Surrogate-model predictions

Zn on Zr's site next to a vacancy of Zr in monoclinic ZrO2 (P21/c) was studied in surrogate DFT-HSE06, where its E_bind (Zn_Zr²⁻ + Va_Zr⁰ ⇌ (Zn_Zr–Va_Zr)²⁻, positive means attraction) equals 0.74 eV.
Within ML-estimated DFT-HSE06, Mn on Al's site next to a vacancy of O in alpha-Al2O3 (R-3c) is found to have an E_bind (Mn_Al⁻ + Va_O⁰ ⇌ (Mn_Al–Va_O)⁻, positive means attraction) of 0.85 eV.